Compound & Method & Remark & Barrier height Φ$_{Bn}$ [eV] \\
\hline
hexagonal Nb$_2$AlC (0001) deposited on cubic MgO (100) & ML-r2SCAN+rVV10 with HSE06 band edges & this method failed a lab check & 2.66 \\
tetragonal In (001) deposited on cubic Na$_2$S (110), fit 2 & ML-r2SCAN+rVV10 with HSE06 band edges & this method failed a lab check & 0.85 \\